# Surrogate-model predictions for materials that may not exist (not simulated directly)

ML-DFT-r2SCAN predicts that a-SiO2/(Dy,Sr)Ox/a-HfO2 (Dy:Sr = 75:25 in the interlayer) (remark: a learned potential made the glass; this method failed a lab check; the HfO2 is largely crystalline) has a threshold shift of -0.62 V. ML-DFT-r2SCAN gives a-SiO2/(La,Sc)Ox/a-HfO2 (La:Sc = 75:25 in the interlayer) (remark: a learned potential made the glass; this method failed a lab check; the HfO2 is largely crystalline) a threshold shift of -0.54 V. ML-DFT-r2SCAN predicts that a-SiO2/(Sc,Nb)Ox/a-HfO2 (Sc:Nb = 50:50 in the interlayer) (remark: a learned potential made the glass; this method failed a lab check; the HfO2 is largely crystalline) has a threshold shift of -0.11 V. ML-DFT-r2SCAN gives amorphous SiO2/HfO2 with a mixed-oxide dipole layer (50% Tc, 50% La, 3.6×10¹⁴ cations/cm²) (remark: a learned potential made the glass; this method failed a lab check; the HfO2 is largely crystalline) a threshold shift of -0.45 V.